Estimated by a model fitted to DFT

zinc-blende GaP (F-43m), Hf hopping between interstitial positions, +1 charge state
functional: ML-DFT-r2SCAN
migration barrier: 1.94 eV

quartz-type GeO2, pair made of a substitutional Hf impurity at the Ge site and a substitutional Nb impurity at the Ge site (Hf_Ge–Nb_Ge)
functional: ML-predicted DFT-HSE06
pair binding energy (energy cost of separating the pair) for neutral pair from neutral constituents: 0.27 eV